Within ML-r2SCAN, the terbium copper gallium germanide Tb2CuGa4Ge2 in I4/mmm is found to have a shear modulus of 44.2 GPa.
Within ML-r2SCAN, the holmium iridium phosphide HoIr2P2 in I4/mmm is found to have a plasma energy in r2SCAN of 3.94 eV.
Within ML-r²SCAN with HSE06's shift, amorphous tungsten magnesium oxide (Mg/(W+Mg) = 0.37) (remark: a learned potential made the glass; this method failed a lab check) is found to have a predicted Tauc gap of 4.36 eV.
Within ML-r²SCAN+rVV10, Al(001) on SnO2(101) (rutile structure) (remark: this method failed a lab check) is found to have a work of separation of 3.00 J/m².
A niobium dopant on a scandium site (NbSc) in scandium sulfide Sc2S3 in Fddd was studied in ML-HSE06 (remark: further charges may be stable), where its transition level above valence band (+1/0) equals 1.45 eV.
Within ML-r2SCAN, As2SnSe5 in I-43d is found to have a predicted band gap of 0.74 eV.
Within ML-RPBE, the (111) face of manganese cobalt boride Mn2Co21B6 in Fm-3m is found to have an adsorption energy of CO by RPBE of -1.69 eV.
Within ML-r2SCAN, the lead cadmium oxide PbCdO3 in Pnma is found to have an electron effective mass of 0.146 electron masses.
SiCu3 in Pmmn was studied in ML-r²SCAN, quasi-harmonic to first order, where its mean linear thermal expansion at 300 K by r2SCAN equals 16.3 10⁻⁶/K.
Within ML-r2SCAN, Ge(001) with a MoIr3 overlayer is found to have an interface energy of 1.01 J/m².
Within ML-r²SCAN+U+rVV10, MoCrSnCl6 in P312 is found to have an electron effective mass of 3.7 electron masses.
A dilute In solute in W in Pm-3n was studied in ML-r2SCAN, where its heat of solution from its element equals 1.91 eV.